Learned estimates of DFT results for real and hypothetical materials

We ran ML-r²SCAN on Cs5Rb5U4O8F18 (P-31c) and found that its minimum phonon thermal conductivity is 0.448 W m⁻¹ K⁻¹.
We ran ML-r²SCAN on In3Co9Mo10As6N11 (Pmc2_1) (remark: probably metallic, and in good metals electrons carry most of the heat) and found that its minimum phonon thermal conductivity is 1.17 W m⁻¹ K⁻¹.
When Sr2Ag3ZnGa4 (P-4m2) is calculated with ML-r²SCAN (remark: probably metallic, and in good metals electrons carry most of the heat), the minimum phonon thermal conductivity is 0.544 W m⁻¹ K⁻¹.
We ran ML-r²SCAN+rVV10 on Th2Sn10Te9S3 (P6_3/mmc) and found that its minimum phonon thermal conductivity is 0.397 W m⁻¹ K⁻¹.
We ran ML-r²SCAN on Pt2Pd13 (P-1) (remark: probably metallic, and in good metals electrons carry most of the heat) and found that its minimum phonon thermal conductivity is 0.780 W m⁻¹ K⁻¹.
When Eu4In2O (I4_1/amd) is calculated with ML-r²SCAN (remark: probably metallic, and in good metals electrons carry most of the heat), the minimum phonon thermal conductivity is 0.402 W m⁻¹ K⁻¹.
When CuNi3O4 (P4122) is calculated with ML-r²SCAN+U, the minimum phonon thermal conductivity is 1.70 W m⁻¹ K⁻¹.
We ran ML-r²SCAN on Sr3YbCu4Ag4 (I-4) (remark: probably metallic, and in good metals electrons carry most of the heat) and found that its minimum phonon thermal conductivity is 0.450 W m⁻¹ K⁻¹.